# Machine-learning estimates (not calculations)

We ran ML-DFT-r2SCAN on melt-quenched amorphous Ge₁₉Se₈₁ (at.%) (remark: a learned potential made the glass) and found that its static relative permittivity is 8.
We ran ML-HSE06 with spin–orbit coupling on a GaSb₀.₈₇₅As₀.₁₂₅/In₀.₈₁₂₅Ga₀.₁₈₇₅As₀.₇₅Sb₀.₂₅ heterostructure on a (001) InSb substrate (remark: this method failed a lab check) and found that its conduction band offset of the second layer with respect to the first layer is -0.4 eV.
When Ti₇MgLa₁₀O₃₀ in P3, trigonal is calculated with ML-DFT-r2SCAN, the electron effective mass m* is 4 mₑ.
When ScC₃N₅ (011) in Imm2, orthorhombic is calculated with ML-r2SCAN+rVV10, the valence band maximum below the vacuum level is 6.5 eV.
We ran ML-r2SCAN+rVV10 on the interface between NiAl (110) and LiNbO₃ (112̄0) (remark: this method failed a lab check) and found that its ideal work of separation (W_sep) is 1.1 J m-2.
When Ti3Ga on ZnO(10-10) is calculated with ML-r2SCAN with HSE06 band edges (remark: this method failed a lab check), the electron barrier height is -0.3 eV.
We ran ML-DFT-r2SCAN on GaBN2 in I-42d and found that its static ε_r is 10.
We ran ML-r2SCAN+U on a neutral Mg monovacancy in MgP₂O₄ in P2₁/c, monoclinic (in the magnesium-rich limit) and found that its ΔE_f is 7.8 eV.
When a native O interstitial in La₃SbO₃ in C2/m, monoclinic is calculated with ML-r2SCAN with HSE06 band edges (remark: further charges may be stable), the charge-state transition level (1−/0) referenced to the VBM is 0.1 eV.
We ran ML-r2SCAN+rVV10 on B₂Se₅ in Cc, monoclinic and found that its shear modulus G is 12 GPa.
When K₂S (111)/Li₂S (110), lattice match 2 is calculated with ML-r2SCAN+rVV10 (remark: this method failed a lab check), the separation work is 0.3 J m-2.
When melt-quenched amorphous HfO₂–Y₂O₃ (88.9 mol% HfO₂, 11.1 mol% Y₂O₃) is calculated with ML-r2SCAN+rVV10 (remark: a learned potential made the glass), the elastic modulus is 143 GPa.
We ran ML-DFT-r2SCAN on InGa₂La₂ in P4̄2₁m, tetragonal and found that its bulk elastic modulus is 56 GPa.
When ordered Si₁.₅Sn₀.₅Zn in Cmmm, orthorhombic is calculated with ML-DFT-r2SCAN, the plasma energy is 5.5 eV.
When Mg₇O₉ in P1̄, triclinic is calculated with ML-DFT-r2SCAN, the ΔE_f is -2.5 eV atom⁻¹.
When ZrMnPt₂ in Fm3̄m, cubic is calculated with ML-DFT-r2SCAN, the predicted VBM–CBM gap is 0.0 eV.